Estimates, from a fitted model

Columns: ML-estimated thermal conductivity λ [W/(m K)]; ML-estimated volume per atom V₀ [Å^3]; ML-estimated volume modulus [gigapascals]; ML-estimated Young's modulus [GPa]
AgSe, 2.35 22.7 41 29.9
SrSnS3, 1.02 23.0 59 70
ZnSiPSb, 9.1 22.7 75 106
BrMoNa3O4, 1.65 17.52 33 42.6
Yb2Ir2F, 7.5 17.36 140 136
Sc0.86In1.14Si2O7, 6.5 11.72 170 198
Cr5Ge2P, 3.69 12.82 140 207
B2Gd2O8Si, 4.32 10.57 170 214
PPtS, 8.5 17.02 130 139
K8TiP4 (space group Fd-3m), 1.16 32.3 20 24.2
aluminum monosulfide, 11.6 20.9 32 53
Mg8SiSn3, 3.84 24.6 45 82
CeOSbS2, 0.91 21.3 68 75
Tb2As7Rh12, 5.7 15.50 170 173
Na2ZnGe0.6Hf0.4O4 (space group Pc), 2.18 13.26 76 85
Sm3Ga5Ag2TeS12, 0.83 22.2 58 67
CaSe2Sn, 1.29 26.8 47 63
Cr2VTe4, 1.66 23.3 45 73
In0.9Ga0.1Sb, 5.7 33.6 48 57
Zn0.41Mg0.59Se, 3.77 24.5 55 54
Na6SiI2O4, 1.39 19.39 34 43.8
AlNiTe2, 5.2 24.3 39 45.4
TmBiMo3, 16.7 19.26 150 165
TmV3InO7, 3.47 11.38 170 180
Ba2CaZnAl2F14, 1.45 12.95 61 81
NaLiZnTe2, 1.01 26.0 27 30.1
DyMgP (space group P63/mmc), 8.4 21.2 74 127
BeAg2GeS4, 0.83 19.56 72 66
LiNi2PS4, 3.20 17.40 53 66
GaN3Zn3, 8.5 11.65 160 199
BiSbS3, 0.79 24.6 34 43.4
Rb0.05Cs0.95Cl, 0.75 35.9 18 23.3